Compound	Space group	Method	Result
Ti2Ir5Ge4	Fmmm	ML-DFT-r2SCAN	reflectivity at 650 nm 51 %
Hf2GeO6	C2/c	ML-PBE0	estimated Eg (direct) 6.8 eV